crystal; space group; case; theory; remark; result
In0.1875Al0.4375Ga0.375As/In0.625Ga0.375As on AlAs0.5625Sb0.4375(001); -; -; ML-HSE06 + SOC; this method failed a lab check; conduction-band edge of In0.625Ga0.375As above that of In0.1875Al0.4375Ga0.375As -0.6 eV
Ge8Te7Se; R3m; N incorporated on the Te sublattice; ML-r²SCAN+rVV10 with HSE06 band edges; further charges may be stable; acceptor ionization energy (0/-1) 0.0 eV
Cs2CaCe2Te3Se3; C2/m; -; ML-hybrid DFT (HSE06); -; estimated E_gap 1.4 eV
amorphous Ge57Sb12Se31; -; -; ML-r²SCAN with HSE06's shift; "a learned potential made the glass; this method failed a lab check"; estimated Tauc bandgap Eg 0.4 eV
PdSn4/InAlAs2(110) interface; -; -; ML-DFT (r2SCAN); -; areal energy density of the interface 0.6 J/m^2
Ba(110)/V2O5(001) (shcherbinaite structure) stack; -; -; ML-r²SCAN+rVV10 with HSE06 band edges; -; n-type Schottky barrier height 0.4 eV
Au(111)/Ta2O5(111) (B-type pentoxide structure) stack; -; -; ML-r²SCAN+rVV10 with HSE06 band edges; -; n-type Schottky barrier height 1.6 eV
Ti5Fe2Ru8Sn2Si3; C2/m; -; ML-r²SCAN+rVV10, quasi-harmonic to first order; -; r2SCAN-calculated average linear thermal expansivity at T = 300 K 7 ppm/K